At the ML-r²SCAN+rVV10 with HSE06 band edges level, LaMg(100) on monoclinic HfZrO₄(001) [ferroelectric hafnia (100)] (remark: this method failed a lab check) shows a φ_Bn of 1.0 eV.
According to ML-r²SCAN+rVV10 with HSE06 band edges, Re(101̄1) on Bi₂S₃(100) (remark: this method failed a lab check) has a φ_Bn of 0.1 eV.
According to ML-r²SCAN+rVV10 with HSE06 band edges, Ta₆S(100) on MnF₂(110) (remark: this method failed a lab check) has a φ_Bn of 2.1 eV.
According to ML-r²SCAN+rVV10 with HSE06 band edges, In(101) on Cu₂O(110) (remark: this method failed a lab check) has a φ_Bn of 0.8 eV.
According to ML-r²SCAN+rVV10 with HSE06 band edges, Cu(111) on MgGeN₂(010) (remark: this method failed a lab check) has a φ_Bn of 1.9 eV.
At the ML-r²SCAN+rVV10 with HSE06 band edges level, Ir₂Si(010) on MgGeN₂(010) (remark: this method failed a lab check) shows a φ_Bn of 1.8 eV.
According to ML-r²SCAN+rVV10 with HSE06 band edges, PrMg₂(100) on PbZrO₃(001) (remark: this method failed a lab check; 4f levels left out) has a φ_Bn of 0.1 eV.
According to ML-r²SCAN+rVV10 with HSE06 band edges, I4/mmm NbGa3(101) on R-3m Sr3P2O8(0001) (remark: this method failed a lab check) has a φ_Bn of 3.5 eV.
According to ML-r²SCAN+rVV10 with HSE06 band edges, Fm-3m ThN(100) on I-42d AgAlSe2(110) (remark: this method failed a lab check) has a φ_Bn of 0.4 eV.
At the ML-r²SCAN+rVV10 with HSE06 band edges level, Pt₃Ge₂(001) on SrSe(100) (remark: this method failed a lab check) shows a φ_Bn of 1.3 eV.
According to ML-r²SCAN+rVV10 with HSE06 band edges, PtSn(101̄1) on KPrTe₂(0001), lattice match 3 (remark: this method failed a lab check; 4f levels left out) has a φ_Bn of 1.2 eV.
At the ML-r²SCAN+rVV10 with HSE06 band edges level, WC(112̄0) on SiGe(110) (remark: this method failed a lab check) shows a φ_Bn of 0.7 eV.
According to ML-r²SCAN+rVV10 with HSE06 band edges, CuTe(001) on CdZnTe₂(100) [zincblende (110)] (remark: this method failed a lab check) has a φ_Bn of 1.0 eV.
According to ML-r²SCAN+rVV10 with HSE06 band edges, Ni₂Ge(001) on Ag₃AsS₄(110) (remark: this method failed a lab check) has a φ_Bn of 0.6 eV.
At the ML-r²SCAN+rVV10 with HSE06 band edges level, CoGa(110) on GaGeTe(0001) (remark: this method failed a lab check) shows a φ_Bn of 0.3 eV.
At the ML-r²SCAN+rVV10 with HSE06 band edges level, Ni(111) on CaSnF₆(112̄0), lattice match 2 (remark: this method failed a lab check) shows a φ_Bn of 1.4 eV.
At the ML-r²SCAN+rVV10 with HSE06 band edges level, ZrRu(111) on InP(110) (remark: this method failed a lab check) shows a φ_Bn of 0.4 eV.
According to ML-r²SCAN+rVV10 with HSE06 band edges, Pd(100) on Li₂Se(110), lattice match 3 (remark: this method failed a lab check) has a φ_Bn of 1.5 eV.
At the ML-r²SCAN+rVV10 with HSE06 band edges level, Nd(0001) on LaLuO₃(001), lattice match 4 (remark: this method failed a lab check; 4f levels left out) shows a φ_Bn of 2.0 eV.
At the ML-r²SCAN+rVV10 with HSE06 band edges level, β-W(111) on Ba₂ZnSb₂(010) (remark: this method failed a lab check) shows a φ_Bn of 0.2 eV.
At the ML-r²SCAN+rVV10 with HSE06 band edges level, Ti(0001) on Bi₂Se₃O₁₀(100) (remark: this method failed a lab check) shows a φ_Bn of 1.3 eV.
According to ML-r²SCAN+rVV10 with HSE06 band edges, I4/mmm In(101) on F-43m BN(111)B, fit 3 (remark: this method failed a lab check) has a φ_Bn of 3.9 eV.
According to ML-r²SCAN+rVV10 with HSE06 band edges, ScAl₃(110) on GaAs(111)B (remark: this method failed a lab check) has a φ_Bn of 0.9 eV.
According to ML-r²SCAN+rVV10 with HSE06 band edges, ZrRu(110) on CuGaTe₂(110) (remark: this method failed a lab check) has a φ_Bn of 0.5 eV.
According to ML-r²SCAN+rVV10 with HSE06 band edges, BaPd(111) on MgAl₂O₄(100) (remark: this method failed a lab check) has a φ_Bn of 2.5 eV.
According to ML-r²SCAN+rVV10 with HSE06 band edges, Nb(110) on LaOF(001) (remark: this method failed a lab check) has a φ_Bn of 2.5 eV.
At the ML-r²SCAN+rVV10 with HSE06 band edges level, P4/mmm CoPt(100) on P21/c Ba2TiO4(10-1) (remark: this method failed a lab check) shows a φ_Bn of 2.2 eV.
At the ML-r²SCAN+rVV10 with HSE06 band edges level, Pa(110) on HfSe₃(001) (remark: this method failed a lab check) shows a φ_Bn of -0.1 eV.
According to ML-r²SCAN+rVV10 with HSE06 band edges, Pnma Co2Si(100) on Fm-3m Cs2PbCl6(100) (remark: this method failed a lab check) has a φ_Bn of 0.4 eV.
According to ML-r²SCAN+rVV10 with HSE06 band edges, NbC(100) on MgTe(112̄0) (remark: this method failed a lab check) has a φ_Bn of 1.6 eV.
According to ML-r²SCAN+rVV10 with HSE06 band edges, Fd-3m HfMo2(110) on Pm-3m LaAlO3(110) (remark: this method failed a lab check) has a φ_Bn of 0.8 eV.
According to ML-r²SCAN+rVV10 with HSE06 band edges, Ti₃AlC(100) on InSe(0001) (P6₃/mmc) (remark: this method failed a lab check) has a φ_Bn of 0.6 eV.